Neural-network predictions for possibly hypothetical materials:

With ML-r2SCAN+rVV10, we obtain for the (11-2) Al2SiO5 surface in P-1, No. 2 an ionization potential (IP) of 7.6 eV.